A fitted model's guesses for possibly hypothetical materials

[ML-r²SCAN] Mn3Cr12Co32Ge14Pd2 (Fm-3m): bulk over shear modulus = 2.04
[ML-r²SCAN] Zn16PdHf2 (P2): bulk over shear modulus = 2.02
[ML-r2SCAN+rVV10] Sn2BaP2 (Amm2): bulk over shear modulus = 1.68
[ML-r²SCAN] Ta24Mn5 (I-43m): bulk over shear modulus = 2.65
[ML-r²SCAN] ZnCo2Ru (P-31m): bulk over shear modulus = 2.46
[ML-r²SCAN] BiIn2Te (R-3m): bulk over shear modulus = 2.19
[ML-r2SCAN+rVV10] rubidium selenide (P63/mmc): bulk over shear modulus = 2.16
[ML-r2SCAN+U] FeZn2F6 (R-3m): bulk over shear modulus = 3.16